Rough figures, taken from calculations and perturbed at random

Compound; Symmetry; Case; Method; Remark; Result
wurtzite ZnO; P63mc; Ag on Zn's site next to a vacancy of Zn; approximate DFT-HSE06; -; binding energy of the complex (isolated defects minus complex) for Ag_Zn (q = 0) + V_Zn (q = 0) -> (Ag_Zn-V_Zn) (q = 0) 0.43 eV
polar orthorhombic HfO2; -; diffusion of interstitial Pd, q = 0; approximate DFT-HSE06; -; migration barrier height along [0 0 1] 1.61 eV
monoclinic Ga2O3; -; (Be_Ga–F_O) defect complex; approximate DFT-HSE06; -; binding energy of the complex (isolated defects minus complex) for Be_Ga (q = 0) + F_O (q = +1) -> (Be_Ga-F_O) (q = +1) 0.44 eV
bixbyite In2O3; -; (Mg_In–F_i) defect complex; approximate DFT-HSE06; "Mg_In–F_i(0) can rearrange into a lower defect; Mg_In–F_i can rearrange into a lower defect"; acceptor ionization energy (0/−1) 0.75 eV
cubic MgO; Fm-3m, No. 225; (F_O–H_i) defect complex; approximate DFT-HSE06; -; binding energy of the complex (isolated defects minus complex) for F_O (q = +1) + H_i (q = -1) -> (F_O-H_i) (q = 0) 1.9 eV
4H-SiC; -; V_Si; approximate DFT-HSE06; v_Si can rearrange into a lower defect; ε(−1/−2) − E_v 2.37 eV
wurtzite AlN; P63mc; Mg on Al's site next to Zn on Al's site; approximate DFT-HSE06; -; binding energy of the complex (isolated defects minus complex) for Mg_Al (q = 0) + Zn_Al (q = 0) -> (Mg_Al-Zn_Al) (q = 0) 0.1 eV
corundum (Al2O3); -; (Ga_Al–Zr_Al) defect complex; approximate DFT-HSE06; -; ε(+1/−1) − E_v 6.17 eV
monoclinic ordered Hf0.5Zr0.5O2; Pc, No. 7; (La_Hf–Y_Hf) defect complex, ordered mixed crystal; approximate DFT-HSE06; -; binding energy of the complex (isolated defects minus complex) for La_Hf (q = -1) + Y_Hf (q = -1) -> (La_Hf-Y_Hf) (q = -2) -0.16 eV
cubic Y2O3; -; (Ge_Y–H_i) defect complex; approximate DFT-HSE06; -; binding energy of the complex (isolated defects minus complex) for Ge_Y (q = +1) + H_i (q = -1) -> (Ge_Y-H_i) (q = 0) 1.04 eV
monoclinic ZrO2; P21/c; Al on Zr's site next to interstitial H; approximate DFT-HSE06; -; binding energy of the complex (isolated defects minus complex) for Al_Zr (q = 0) + H_i (q = +1) -> (Al_Zr-H_i) (q = +1) 0.3 eV
bulk 2H-MoS2; -; diffusion of interstitial Zn, q = +2; approximate DFT-r2SCAN; -; energy barrier for migration within the (0 0 1) plane 0.54 eV
diamond cubic Si; -; (Sn_Si–Sn_Si) defect complex; approximate DFT-HSE06; -; binding energy of the complex (isolated defects minus complex) for neutral defects -0.34 eV
TaN; P-6m2; Au migration by the vacancy mechanism, WC-type, on Ta's site, paired with a vacancy of Ta; approximate DFT-r2SCAN; -; energy barrier for migration within the (0 0 1) plane 2.95 eV
hexagonal La2O3; P-3m1; Al on La's site next to a vacancy of La; approximate DFT-HSE06; Al_La–v_La can rearrange into a lower defect; binding energy of the complex (isolated defects minus complex) for E_F at the CBM -0.52 eV
C; Fd-3m; B on C's site next to N on C's site; approximate DFT-HSE06; -; binding energy of the complex (isolated defects minus complex) for E_F at midgap 2.2 eV
α-quartz GeO2; P3121; F on O's site next to N on O's site; approximate DFT-HSE06; "the host may rearrange around F_O–N_O(+3); F_O–N_O(+3) may not be converged; the host may rearrange around N_O(+2)"; binding energy of the complex (isolated defects minus complex) for F_O (q = +1) + N_O (q = +2) -> (F_O-N_O) (q = +3) -0.75 eV
wurtzite GaN; -; vacancy-mediated Hf diffusion on the Ga sublattice, q = -2; approximate DFT-HSE06; -; energy barrier for migration within the (0 0 1) plane 2.34 eV
InP; F-43m; Ta migration by the interstitial mechanism, zinc-blende, charge +4, unpaired electrons: 1; approximate DFT-r2SCAN; -; three-dimensional migration energy 2.15 eV
alpha-quartz SiO2; -; (As_Si–Mg_Si) defect complex; approximate DFT-HSE06; the host may rearrange around As_Si–Mg_Si(+1); donor ionization energy (+1/0) 6.42 eV
beta-Si3N4; P63/m; P on Si's site next to P on Si's site; approximate DFT-HSE06; -; binding energy of the complex (isolated defects minus complex) for P_Si (q = -1) + P_Si (q = -1) -> (P_Si-P_Si) (q = -2) 0.24 eV
zinc-blende ZnS; -; diffusion of interstitial Pt, q = 0; approximate DFT-r2SCAN; -; three-dimensional migration energy 0.68 eV
zinc-blende GaAs; -; (Ga_As–Zn_Ga) defect complex; approximate DFT-HSE06; -; binding energy of the complex (isolated defects minus complex) for Ga_As (q = 0) + Zn_Ga (q = -1) -> (Ga_As-Zn_Ga) (q = -1) 0.55 eV
2H-WS2; P63/mmc, No. 194; (C_S–C_S) defect complex; approximate DFT-HSE06; -; binding energy of the complex (isolated defects minus complex) for E_F at midgap 0.87 eV
tetragonal SnO; -; (F_O–V_O) defect complex; approximate DFT-HSE06; -; E_c − ε(+3/+1) 0.71 eV
zinc-blende CdTe; -; (Cl_Te–H_i) defect complex; approximate DFT-HSE06; -; binding energy of the complex (isolated defects minus complex) for Cl_Te (q = +1) + H_i (q = -1) -> (Cl_Te-H_i) (q = 0) 1.2 eV
tetragonal SrTiO3; -; diffusion of interstitial Sb, q = +5; approximate DFT-r2SCAN; -; three-dimensional migration energy 4.07 eV
zinc-blende GaP; -; V_Ga; approximate DFT-HSE06; v_Ga can rearrange into a lower defect; acceptor ionization energy (0/−1) 0.61 eV